Machine-learning estimates, not calculations

| Formula | Space group | System | Method | Remark | Result |
|---|---|---|---|---|---|
| zincite (zinc monoxide) | - | Sr_Zn–Si_O center | surrogate HSE06 | - | E_bind ((Si_O-Sr_Zn)^{•} formed from Si_O^{•} + Sr_Zn^{×}, positive = bound) 0.46 eV |
| zinc-blende ZnSe | F-43m | Si on Zn's site next to W on Zn's site | estimated HSE06 | - | E_bind (neutral defects, positive = bound) 0.55 eV |
| monoclinic gallia | - | O_i–Na_i center | ML-HSE06 | shallow levels aren't counted | charge-state transition level (+2/+1) referenced to the VBM 0.99 eV |
| ZB gallium monoarsenide | - | Li_Ga–F_As center | surrogate HSE06 | shallow levels aren't counted | charge-state transition level (0/-2) referenced to the VBM 1.25 eV |
| α-aluminium oxide | - | Nb_Al–Ca_Al center | ML-HSE06 | shallow levels aren't counted | charge-state transition level (-1/-2) referenced to the VBM 7.47 eV |
| zinc-blende GaP | F-43m | vacancy of P next to interstitial F | ML-HSE06 | - | E_bind (Fermi energy at the valence band edge, positive = bound) 1.57 eV |
| germanium oxide | P42/mnm | Sr hopping between interstitial positions, rutile, +2 charge state | ML-estimated r2SCAN | - | migration barrier 0.8 eV |
| diamond-cubic germanium | - | Zn_Ge–Be_Ge center | estimated HSE06 | - | E_bind (Fermi energy at mid-gap, positive = bound) -1.16 eV |